# Predictions of a model fitted to DFT (not first-principles results)

| Formula | Symmetry | Functional | Incompressibility [GPa] |
|---|---|---|---|
| Co3Si | P63/mmc | ML-r2SCAN meta-GGA | 210 |
| NiGa2GeO6 | R3 | ML-r2SCAN+U | 224 |
| potassium scandium neptunium oxide K4ScNp3O12 | C2/m | ML-r2SCAN+U | 105 |
| TbCu3As2 | P-3m1 | ML-r2SCAN meta-GGA | 107 |